formula & symmetry & system & functional & remark & result \\
\hline
Nb3AsSe3 & P63/m & (10-10) surface & ML-PBEsol & - & workfunction 4.9 eV \\
GaP$_{1-x}$Sb$_x$ (x = 0.625)/In$_{0.75}$Ga$_{0.25}$P$_{0.375}$Sb$_{0.625}$ on a (001) ZnTe substrate & - & - & ML-HSE06+SOC & this method failed a lab check & E$_v$(GaP$_{0.375}$Sb$_{0.625}$) - E$_v$(In$_{0.75}$Ga$_{0.25}$P$_{0.375}$Sb$_{0.625}$) 0.0 eV \\
hafnium beryllium silicide (Hf$_2$BeSi) & No. 11 & - & ML-r²SCAN & - & G-modulus 112 GPa \\
P4/mmm TiAlN2(001) [rock salt (100)] on I4/mmm Bi2O2Se(101) & - & - & ML-r2SCAN+rVV10 with HSE06 band edges & this method failed a lab check & E$_c$ − E$_F$ at the interface -0.8 eV \\
Hf-Pd-Pt compound Hf$_3$Pd$_2$Pt & No. 11 & - & ML-r²SCAN & - & formation energy from the elements -0.8 eV atom⁻¹ \\
V4NiBi2O16 & P-1 & - & ML-HSE06 & - & predicted electronic band gap 2.2 eV \\
beryllium manganese arsenide (BeMnAs$_2$) & No. 12 & - & ML-r²SCAN & - & predicted electronic band gap 0.0 eV \\
FeCoBi$_3$PIrO$_{12}$ & No. 2 & - & ML-r2SCAN+U & without LO-TO splitting & highest phonon wavenumber at q = 0 (without LO–TO splitting) 877 1/cm \\
barium lanthanum chloride (Ba$_2$LaCl$_7$) & No. 14 & (101) surface, from the bulk band edges & ML-r2SCAN+rVV10 & - & ionisation energy 7.7 eV \\
TiPoO$_4$ & No. 13 & (010) surface & ML-r²SCAN & - & ionisation energy 6.4 eV \\
Cu with Tl in solid solution (850 K) & - & - & ML-r²SCAN & - & Gibbs free energy of grain boundary segregation -0.7 eV \\
K0.5Ag0.5NbO3/NaTa0.5Sb0.5O3 on Sr0.5Pb0.5Zr0.5Sn0.5O3(001) & - & - & an ML model of a dielectric-dependent hybrid+SOC & this method failed a lab check & E$_v$(K$_{0.5}$Ag$_{0.5}$NbO$_3$) - E$_v$(NaTa$_{0.5}$Sb$_{0.5}$O$_3$) 0.7 eV \\